Rough figures, taken from calculations and perturbed at random

| Formula | Space group | System | Functional | Remark | Result |
|---|---|---|---|---|---|
| cuprite Cu2O | - | substitutional Cl on the O site with a vacancy left by a missing O atom as its nearest neighbour | approximate HSE06 | - | transition level below conduction band (0/-1) 0.42 eV |
| HfZrO4 | Pc | C-on-O substitution and the W_Hf substitutional defect side by side, an ordered alloy | approximate HSE06 | some electrons of C_O–W_Hf(-4) may be the host's own | -2/-4 thermodynamic level below the CBM 0.29 eV |
| monoclinic ZrO2 | - | Cl_O-V_O pair | approximate HSE06 | - | +3/+2 level below the conduction band minimum 2.02 eV |
| wurtzite GaN | P63mc | Si on the Ga site paired with the Ga vacancy | approximate HSE06 | - | transition level below conduction band (0/-1) 1.98 eV |
| wurtzite AlN | - | single Si atom replacing Al with substitutional B on the Al site as its nearest neighbour | approximate HSE06 | - | transition level below conduction band (+1/0) 0.66 eV |
| hexagonal La2O3 | P-3m1 | vacant La site | approximate HSE06 | the host may rearrange around v_La(0); the host may rearrange around v_La(-1) | transition level below conduction band (0/-1) 4.35 eV |
| m-HfO2 | - | La on Hf's site next to S on O's site | approximate HSE06 | a level of La_Hf–S_O may be missing | +1/-1 transition level relative to the CBM (downward) 3.12 eV |
| β-Ga2O3 | - | nearest-neighbor pair of Sn replacing a Ga atom and Mg replacing a Ga atom | approximate HSE06 | - | +1/0 level below the conduction band minimum 4.26 eV |